ML estimates for known or invented materials:

ML-r²SCAN run on Ca3Y4O9 (space group #146) finished: ε∞ (r2SCAN) = 3.64
ML-r²SCAN run on AlSi gate electrode on amorphous Al2O3 (remark: a learned potential made the glass; this method failed a lab check) finished: effective workfunction Φ_eff = 3.74 eV